Approximate values from a learned model for materials that may not exist.

We ran ML-r²SCAN on the (110) surface of Ca2LaO2(AsO4) (Cmc21) (from the bulk band edges) and found that its VBM depth below vacuum is 5.47 eV. When a (101)-oriented surface of TiCu4Te4 (I-42m, no. 121) (from the bulk band edges) is calculated with ML-r²SCAN, the VBM depth below vacuum is 4.72 eV. When a (11-20)-oriented surface of AgSc7I12 (R-3, no. 148) (from the bulk band edges) is calculated with ML-r2SCAN+rVV10, the VBM depth below vacuum is 4.13 eV. We ran ML-r²SCAN on a (100)-oriented surface of GeAlSiO5H (P2_1/c, no. 14) (from the bulk band edges) and found that its VBM depth below vacuum is 7.47 eV. When a (201)-oriented surface of ZrBaO2Te (P4mm, no. 99) (from the bulk band edges) is calculated with ML-r²SCAN, the VBM depth below vacuum is 4.21 eV. When a (210)-oriented surface of VHf2N4 (Pnma, no. 62) (from the bulk band edges) is calculated with ML-HSE06, the VBM depth below vacuum is 4.90 eV. When the (100) surface of Na2Si2O5 (Aem2) (from the bulk band edges) is calculated with ML-r2SCAN+U, the VBM depth below vacuum is 5.78 eV. When a (11-20)-oriented surface of ZnHgS2 (R3m, no. 160) (from the bulk band edges) is calculated with ML-r2SCAN+rVV10, the VBM depth below vacuum is 5.83 eV. We ran ML-r2SCAN+U on a (10-11)-oriented surface of Y4CaGe3O13 (P6_3, no. 173) (from the bulk band edges) and found that its VBM depth below vacuum is 6.69 eV. When a (100)-oriented surface of PdSe2 (C2, no. 5) (from the bulk band edges) is calculated with ML-HSE06, the VBM depth below vacuum is 5.67 eV. We ran ML-r²SCAN on a (110)-oriented surface of cubic MoMgSr2O6 (from the bulk band edges) and found that its VBM depth below vacuum is 6.36 eV. When the (100) surface of Ac2PdSiO6 (P21/c) (from the bulk band edges) is calculated with ML-HSE06, the VBM depth below vacuum is 5.74 eV.